| Compound | Symmetry | System | Method | Remark | Result |
|---|---|---|---|---|---|
| monoclinic AsP₂Br₂₄ | Pm, No. 6 | - | ML-HSE06 hybrid DFT | - | predicted band gap 1.1 eV |
| triclinic Ba₄HfTiAg₄Se₁₀ | P1̄, No. 2 | - | ML-r2SCAN+rVV10 | - | hole mass 0.6 m_e |
| ScRuTi3 | Cmcm | - | ML-r2SCAN meta-GGA | - | shear modulus 57 GPa |
| Sr2NiF6 | Cmce | - | ML-r2SCAN meta-GGA | without LO-TO splitting | highest zone-center phonon 502 cm-1 |
| orthorhombic Tl₂MoS₄ (thallium molybdenum sulfide) | Pnma, No. 62 | interstitial Tl (Tlᵢ) | ML-HSE06 hybrid DFT | further charges may be stable | transition level above valence band (+1/0) 1.8 eV |
| monoclinic La₂Rh₂Ge (lanthanum rhodium germanide) | C2/c, No. 15 | (111) facet | ML-RPBE | - | adsorption energy of O by RPBE -1.8 eV |
| rhombohedral ZnAlAsSe | R3m, No. 160 | - | ML-r2SCAN meta-GGA | - | static dielectric constant 10 |
| junction between Ba₀.₅Ca₀.₅Zr₀.₇₅Ge₀.₂₅O₃ and CaZrO₃, coherently strained to (001)-oriented LaAlO₃ | - | - | an ML model of a dielectric-dependent hybrid+SOC | this method failed a lab check | hole barrier from the first layer into the second 0.0 eV |
| amorphous Ga₂O₃-Nb₂O₅-Al₂O₃ (molar ratio 76:15:9) | - | - | ML-r2SCAN+rVV10 | a learned potential made the glass | formation energy -2.3 eV/atom |
| trigonal Ca₄P₂O₉ | P3̄c1, No. 165 | (0001) facet, from the bulk band edges | ML-r2SCAN meta-GGA | - | ionization potential 3.7 eV |
| Mo3Al on amorphous Al2O3 | - | - | ML-r2SCAN meta-GGA | a learned potential made the glass; this method failed a lab check | effective work function 3.9 eV |
| Pt(111)/N-terminated TaN(101̄2) (tungsten carbide structure) interface | - | - | ML-r2SCAN+rVV10 | this method failed a lab check | work of separation 2.3 J/m² |
| Ca3SrSi2 | Pmc21 | at 300 K | ML-r2SCAN meta-GGA | - | isotopically pure lattice thermal conductivity 1.7 W/(m K) |
| amorphous Al₂O₃–Ta₂O₅–Sc₂O₃ (58 mol% Al₂O₃, 36 mol% Ta₂O₅, 6 mol% Sc₂O₃) | - | - | ML-r2SCAN meta-GGA | a learned potential made the glass | formation energy -3.1 eV/atom |
| tetragonal LaCu₄Si₈ (lanthanum copper silicide) | I4/mmm, No. 139 | neutral Cu vacancy defect (v_{Cu}), under copper-rich conditions | ML-r2SCAN meta-GGA | - | formation energy 0.5 eV |
| amorphous Sr₀.₆₅Si₀.₃₅O₁.₀₃N₀.₂₁ | - | - | ML-r2SCAN meta-GGA | a learned potential made the glass | formation energy -2.8 eV/atom |
| triclinic KZnC₂SN₃ | P1, No. 1 | - | ML-HSE06 hybrid DFT | - | electronic permittivity 2.8 |
| Cs3Ca4Pb3I15Br2 | Pnma | - | ML-r2SCAN and r2SCAN+rVV10 | - | electronic permittivity 4.1 |
| cubic La₂O₃ (lanthanum oxide) | Ia3̄, No. 206 | - | ML-r2SCANh | - | static dielectric constant 17 |
| cubic Y₄Rh₁₂Si (yttrium rhodium silicide) | Im3̄m, No. 229 | - | ML-r2SCAN meta-GGA | - | predicted band gap 0.0 eV |
| tetragonal Y₂Ti₅AlBi₂N₃ | P422, No. 89 | - | ML-r2SCAN meta-GGA | - | shear modulus 57 GPa |
| triclinic C₇H₃OClF₂ | P1̄, No. 2 | - | ML-r2SCAN+rVV10 | - | hole mass 6 m_e |
| Pd₃B(001) [Pnma]/Cu₂ZnGeTe₄(001) [I4̄] interface | - | - | ML-r2SCAN+rVV10 with HSE06 band edges | this method failed a lab check | electron barrier 0.1 eV |
| cubic Sr₂CuVO₆ (strontium copper vanadium oxide) | Fm3̄m, No. 225 | paired Cu-on-Sr and Sr-on-Cu antisites, charge: 0 | ML-r2SCAN meta-GGA | - | energy to exchange two nearby atoms 4.6 eV |